# Estimates from a network trained on simulations for materials that may not exist (not calculations)

| formula | symmetry | case | theory | remark | result |
|---|---|---|---|---|---|
| Sc5Si3/GaAs(110) stack | - | - | ML-r²SCAN with HSE06 band edges | this method failed a lab check | Schottky barrier to the conduction band 0.4 eV |
| magnesium aluminum oxide (MgAl2O4) | Imma | (110) surface | ML-r2SCAN meta-GGA | - | E_vac − E_VBM 6.2 eV |
| YScSiS | Cmcm | - | ML-r2SCAN meta-GGA | without LO-TO splitting | maximum zone-center phonon frequency (no LO-TO splitting) 387 cm⁻¹ |
| tantalum tungsten nitride (TaW6N8) | P6_3/mmc | - | ML-HSE06 hybrid DFT | - | estimated bandgap 0.0 eV |
| Ca2MgC3N6 | Pnnm | (100) surface | ML-r²SCAN+rVV10 | - | E_vac − E_VBM 5.5 eV |
| Al0.5Si0.5O1.476N0.182 glass | - | - | ML-r2SCAN meta-GGA | a learned potential made the glass | ΔE_form -2.8 eV atom⁻¹ |
| AlGe6C3N13 | Cm | N-on-Ge antisite (NGe) | ML-HSE06 hybrid DFT | further charges may be stable | (0/-) acceptor level above the valence band 2.0 eV |
| WPt2Ga | P4/mmm | - | ML-r2SCAN meta-GGA | - | shear modulus 105 GPa |
| indium aluminum arsenide (InAlAs2) | P-4m2 | Ta replacing Al (TaAl) | an ML model of the study of a defect (r²SCAN+rVV10, against HSE06's band edges) | further charges may be stable | defect formation energy at mid-gap under the most favorable growth conditions 2.1 eV |
| CsCa2NiH10Pd3 | Cm | - | ML-HSE06 hybrid DFT | - | estimated bandgap 0.0 eV |
| Zr | P6/mmm | dilute Mn solute | ML-r2SCAN meta-GGA | - | solution energy referenced to the solute's elemental chemical potential 0.4 eV |
| pyrochlore Bi2Ir2O7(111) deposited on monoclinic ZrSe3(001) | - | - | ML-r²SCAN+rVV10 with HSE06 band edges | this method failed a lab check | Schottky barrier to the conduction band 0.2 eV |
| crystalline Ti3AlN4 on an amorphous ZrO2 substrate, interfacial oxygen 2 nm⁻² | - | - | ML-r2SCAN meta-GGA | a learned potential made the glass; this method failed a lab check | Φ_m,eff 3.9 eV |
| potassium oxide (K2O) | Fm-3m | diffusion of interstitial K, ion charge: 1, path: the easiest | ML-r²SCAN on a learned potential's paths | - | diffusion barrier 0.1 eV |
| cesium sodium phosphide (Cs3Na3P2) | Cmce | - | ML-r²SCAN+rVV10 | - | shear modulus 8 GPa |
| Ru/CdS(10-10) stack | - | - | ML-r2SCAN meta-GGA | - | specific interface energy γ_i 1.5 J m-2 |
| FeZnF4 | P-1 | (100) surface | ML-r²SCAN+U | - | surface energy per unit area 0.6 J m-2 |
| K3SiAgPb2O4F6 | Pc | - | ML-r2SCAN meta-GGA | - | electronic dielectric constant 3.1 |
| BaGeO3 | Pnma | (001) surface | ML-RPBE | - | RPBE-calculated hydrogen adsorption energy ΔE_H* 1.2 eV |
| tantalum bismuth oxide (TaBiO4) | Cm | - | ML-r2SCAN meta-GGA | - | effective mass (holes) 2.0 m₀ |
| Ge24As38Te30Se8 glass | - | - | ML-r²SCAN+D3 | a learned potential made the glass | estimated E_g excluding tail states 1.1 eV |
| monolayer α-In2Se3 (tetrahedral In down) on Td-WTe2 | - | - | ML-r²SCAN+rVV10 | - | ideal work of separation (unrelaxed) 0.2 J m-2 |
| YPt3 on O-terminated diamond(001) | - | - | ML-r²SCAN with HSE06 band edges | this method failed a lab check | Schottky barrier to the conduction band 3.8 eV |
| Ia-3 Lu2O3(100) on P63/mmc MoS2(0001) | - | - | ML-r²SCAN+rVV10 with HSE06 band edges | - | E_v(Lu2O3) - E_v(MoS2) -1.0 eV |